# Values estimated by a neural network for possibly hypothetical materials

Q: What does ML-r2SCAN+rVV10 shifted to the HSE06 gap give for Tl3Na2KCl6 [C2/m]?
A: The direct absorption onset at α = 10 μm⁻¹ is 4.9 eV.

Q: What does ML-r2SCAN give for Zn4Mn3Mg12O19 [Aea2] (300 K)?
A: The percent of heat-carrying phonon scattering due to four-phonon processes is 6.

Q: What does ML-r2SCAN give for V7Si2GePd5 [P-6c2]?
A: The elastic stiffness C13 is 112 GPa.

Q: What does ML-r2SCAN+rVV10 give for ZnRhSrCa [R3m]?
A: The ε_2^inter(0.75 eV) is 25.

Task: estimate the ML-r2SCAN result for Ti2MnAu [Fm-3m].
Answer: ferromagnetic stabilization energy relative to the lowest competing magnetic order 16 meV per magnetic atom

Q: What does ML-r2SCAN give for Mo3Nb4Ti4 [C2/m]?
A: The spectral width of the indefinite-permittivity range is 0.00 eV.

Q: What does ML-r2SCAN give for CaInTaO5 [C2/c]?
A: The cohesive energy is 6.1 eV atom⁻¹.

Q: What does ML-r2SCAN give for Ir6Cu10Fe6Ga9Mg3 [P6_3/mmc]?
A: The daylight transmission at 10 nm thickness is 23 %.